Estimates, from a fitted model

Columns: ML-estimated formation enthalpy [eV/atom]; ML-estimated volume per atom [Å³ per atom]; ML-estimated bulk modulus [GPa]
Mo$_{3}$N$_{4}$ | -0.44 10.25 310
K$_{2}$Zn$_{6}$NiSeO$_{11}$ | -1.65 14.16 70
CaH$_{2}$Cl$_{2}$O | -1.93 15.85 30
La$_{4}$CrAg$_{2}$Se$_{2}$O$_{8}$ | -2.65 15.87 100
cubic W$_{3}$Al (Fm-3m, cubic) | -0.08 15.35 270
cerium cobalt oxide CeCo2O5 | -2.15 11.17 160
Ba$_{8}$N$_{26}$Sn$_{15}$Zn | -0.39 15.94 110
Na$_{3}$In$_{3}$As$_{2}$P$_{2}$ | -0.47 24.4 39
antimony phosphide (SbP) | -0.04 23.9 42
Gd$_{2}$CoNi | -0.25 20.3 65
beryllium selenate (BeSeO$_{4}$) | -1.54 12.44 34
CsMg13 | 0.00 26.7 29
CoAu | 0.10 14.13 170
Lu$_{5}$Rh$_{3}$ | -0.80 21.6 100
TlAg$_{2}$Se$_{2}$ | -0.18 24.0 38
K$_{3}$Si$_{7}$ | -0.11 25.9 29
MgI$_{2}$(H$_{2}$O)$_{6}$ | -1.11 12.58 18
aluminum monotelluride (AlTe) | -0.52 29.4 28
Y$_{5}$Al$_{3}$ | -0.46 26.2 62
Li2La3 | -0.05 32.4 24
tetragonal GeClO$_{4}$ (I4$_{1}$/amd, tetragonal) | -0.60 15.36 23
Zn10Zr7 | -0.38 17.72 110
Fe$_{7}$Ni | -0.01 11.92 150